Rough figures, taken from calculations and perturbed at random.

For Zr on Al's site next to interstitial H in wurtzite AlN (P63mc), the approximate HSE06 binding energy (positive if they attract) (Zr_Al(+1) + H_i(-1) → Zr_Al–H_i(0)) is about 1.00 eV.
The value we adopt for the approximate HSE06 shift of the band offsets (GaAs less Ge) of substitutional Sn on the Ge site at the GaAs/Ge(001) interface (1.55×10¹⁴ per cm²) is 0.0 eV.
The approximate r2SCAN data give the segregation energy (from the interior of Ge) for H (interstitial) at the boundary between the GaAs layer and the underlying Ge(001) (0.78×10¹⁴ per cm²) (remark: another sort of site lies lower) as about -0.12 eV.
The approximate r2SCAN functional places the metastable transition level above valence band (+1/0) for Ge on Y's site next to a vacancy of O in cubic Y2O3 (Ia-3) at 3.69 eV.
Within the approximate r2SCAN approximation, the migration barrier (along [0 0 1]) for Zr hopping between interstitial positions in Al2O3 (aluminum(III) oxide) (C2/m, θ-phase, +2 charge state) takes the value about 1.64 eV.
The predicted electron barrier from the first layer into the second for Al0.1875Ga0.8125P/Zn0.875Mg0.125S on Al0.1875Ga0.8125P(110) (remark: this method failed a lab check: barrier for electrons), using approximate HSE06 + SOC, is about -0.17 eV.
For Ti-terminated pentatitanium trisilicide (10−11) (Mn5Si3 structure) covered by vanadium(110), the approximate r2SCAN+rVV10 work of separation is about 4.00 J/m².
Density functional theory with approximate HSE06 puts the metastable transition level above valence band (+1/0) for a vacant O site next to a Ga-for-Ge substitution in rutile germanium(IV) oxide (P4_2/mnm) at 3.70 eV.
Property: metastable transition level below conduction band (-1/-2); system: a N interstitial defect next to a Sn-for-Hf substitution in monoclinic hafnium(IV) oxide (P2_1/c); approximate HSE06 value: 1.2 eV.
Within approximate PBE0, the binding energy (positive if they attract) (Mg_Al(-1) + H_i(+1) → Mg_Al–H_i(0)) for Mg on Al's site next to interstitial H in alpha-Al2O3 (R-3c) comes to 0.62 eV.
For a vacant C site next to a Ti-for-Si substitution in 4H-carborundum (P6_3mc), the approximate HSE06 binding energy (positive if they attract) (between neutral defects) is about 1.87 eV.
For Te on Sb's site next to interstitial H in zinc-blende GaSb (F-43m) (remark: the host may rearrange around Te_Sb–H_i(0)), the approximate HSE06 binding energy (positive if they attract) (Fermi level at the valence band's top) is -0.15 eV.
The approximate HSE06 data give the transition level below conduction band (0/-1) for N on O's site next to N on O's site in rutile SnO2 (P42/mnm) as about 0.28 eV.
Here the transition level above valence band (+1/0) for a N-for-O substitution in α-aluminum(III) oxide (R-3c) is given by approximate r2SCAN as 0.6 eV.
The approximate r2SCAN value of the migration barrier (in all three dimensions) for the Sn–vacancy pair moving on the Ca sublattice in CaF2 (calcium difluoride) (Fm-3m, fluorite-type, neutral) is 1.57 eV.
According to approximate r2SCAN+rVV10 with HSE06 band edges, the hole barrier from the lower sheet into the upper for MoSi2N4/ZrSeS bilayer (remark: this method failed a lab check: barrier for holes) equals about -0.1 eV.
Checked the approximate r2SCAN (VASP, on a learned potential's structure, cutoff ev: 450, mesh ang: 32) segregation energy per defect for the Σ5(310) GB of Ir with the loose-site Ir atom replaced by Cl and got -2.79 eV.
